Task: estimate the ML-r2SCAN with HSE06 band edges result for a F atom occupying a S lattice site (FS) in tetragonal PtS (P42/m) (in the growth that favours it most) (remark: further charges may be stable).
Answer: formation energy with Fermi level in mid gap 0.99 eV

Q: What does ML-r2SCAN with HSE06 band edges give for Br in an interstitial position (Br_i) in tetragonal CdGeP2 (I-42d) (in the growth that favours it most) (remark: further charges may be stable)?
A: The formation energy with Fermi level in mid gap is 3.67 eV.

Q: What does ML-r2SCAN with HSE06 band edges give for a vacant Mg site (VMg) in orthorhombic MgZnBe2Te4 (C2221) (in the growth that favours it most) (remark: further charges may be stable)?
A: The formation energy with Fermi level in mid gap is 0.36 eV.

Q: What does ML-r2SCAN with HSE06 band edges give for an O atom occupying a Cl lattice site (OCl) in monoclinic Hg2P3Cl (C2/c) (in the growth that favours it most) (remark: further charges may be stable)?
A: The formation energy with Fermi level in mid gap is 1.12 eV.

Q: What does ML-r2SCAN+rVV10 with HSE06 band edges give for a vacant Zn site (VZn) in orthorhombic ordered ZnTe0.75S0.25 (Pmm2) (in the growth that favours it most) (remark: further charges may be stable)?
A: The formation energy with Fermi level in mid gap is 0.40 eV.

Q: What does ML-r2SCAN+rVV10 with HSE06 band edges give for a Br atom occupying a Se lattice site (BrSe) in triclinic K2GeSe3 (P-1) (in the growth that favours it most) (remark: further charges may be stable)?
A: The formation energy with Fermi level in mid gap is 1.02 eV.

Task: estimate the ML-r2SCAN+rVV10 with HSE06 band edges result for interstitial S (S_i) in trigonal RaPa2S6 (P-31m) (in the growth that favours it most) (remark: further charges may be stable).
Answer: formation energy with Fermi level in mid gap 0.82 eV

Task: estimate the ML-r2SCAN with HSE06 band edges result for a Ga atom occupying a Nb lattice site (GaNb) in monoclinic CuNb3O8 (P21/c) (in the growth that favours it most) (remark: further charges may be stable).
Answer: formation energy with Fermi level in mid gap -0.04 eV

Task: estimate the ML-r2SCAN with HSE06 band edges result for interstitial O in Pb5Ti2O9 (P321) (in the growth that favours it most) (remark: further charges may be stable).
Answer: formation energy with Fermi level in mid gap 0.72 eV

Q: What does ML-r2SCAN with HSE06 band edges give for a vacant Si site (VSi) in monoclinic PdSiTe3 (C2/m) (in the growth that favours it most) (remark: further charges may be stable)?
A: The formation energy with Fermi level in mid gap is 1.68 eV.

Task: estimate the ML-r2SCAN with HSE06 band edges result for N on O's site in BiSbO4 (C2/c) (in the growth that favours it most) (remark: further charges may be stable).
Answer: formation energy with Fermi level in mid gap 3.20 eV

Task: estimate the ML-r2SCAN with HSE06 band edges result for H in an interstitial position (H_i) in orthorhombic Ba3HfF10 (Cmcm) (in the growth that favours it most) (remark: further charges may be stable).
Answer: formation energy with Fermi level in mid gap 0.93 eV

Task: estimate the ML-r2SCAN+rVV10 with HSE06 band edges result for Zn on P's site in Cs4ZnP2 (R-3m) (in the growth that favours it most) (remark: further charges may be stable).
Answer: formation energy with Fermi level in mid gap 1.35 eV

Q: What does ML-r2SCAN+rVV10 with HSE06 band edges give for interstitial O (O_i) in orthorhombic InGaO3 (Cmc21) (in the growth that favours it most) (remark: further charges may be stable)?
A: The formation energy with Fermi level in mid gap is 2.97 eV.

Task: estimate the ML-r2SCAN+rVV10 with HSE06 band edges result for Te vacancy in InTe (R-3m) (in the growth that favours it most) (remark: further charges may be stable).
Answer: formation energy with Fermi level in mid gap 1.36 eV

Q: What does ML-r2SCAN with HSE06 band edges give for a vacant Lu site (VLu) in trigonal Lu2O2S (P-3m1) (in the growth that favours it most) (remark: further charges may be stable)?
A: The formation energy with Fermi level in mid gap is 1.79 eV.